Properties predicted by machine learning for possibly hypothetical materials.

Compound, Symmetry, Method, Result
PuSiNi3Sn2Mo2, "P6_3/mmc, #194", ML-DFT (r2SCAN), intensity reflection coefficient at 633 nm 53 %
Cs3AcV2O8, "P-3m1, #164", ML-DFT (r2SCAN), ΔE_f with SOC -2.8 eV/atom